ML-r2SCAN+rVV10 predicts that a CoAl(110)/VB(111) (CrB type) stack (remark: this method failed a lab check) has an effective work of adhesion min(W_sep, 2γ_metal) of 4.43 J m-2. ML-r2SCAN+rVV10 gives a Cd(0001)/Ta2C(0001) (anti-CdI2 type) stack (remark: this method failed a lab check) an effective work of adhesion min(W_sep, 2γ_metal) of 0.94 J m-2. ML-r2SCAN+rVV10 gives Cu3Au(111) on In2O3(01−12) (corundum structure) (remark: this method failed a lab check) an effective work of adhesion min(W_sep, 2γ_metal) of 1.55 J m-2. ML-r2SCAN+rVV10 predicts that an Au(111)/Sb2O3(100) (valentinite type) stack (remark: this method failed a lab check) has an effective work of adhesion min(W_sep, 2γ_metal) of 0.493 J m-2. ML-r2SCAN+rVV10 gives a RuAl(110)/YPO4(100) (zircon type) stack (remark: this method failed a lab check) an effective work of adhesion min(W_sep, 2γ_metal) of 0.85 J m-2. ML-r2SCAN+rVV10 gives a Ru(0001)/Pd2Si(11−21) (Fe2P type) stack (remark: this method failed a lab check) an effective work of adhesion min(W_sep, 2γ_metal) of 4.11 J m-2. ML-r2SCAN+rVV10 gives a Sb(0001)/B-ended Mo2B(001) (CuAl2 type) stack (remark: this method failed a lab check) an effective work of adhesion min(W_sep, 2γ_metal) of 0.60 J m-2. ML-r2SCAN+rVV10 predicts that a V(110)/ThO2(111) (fluorite type) stack (remark: this method failed a lab check) has an effective work of adhesion min(W_sep, 2γ_metal) of 1.88 J m-2.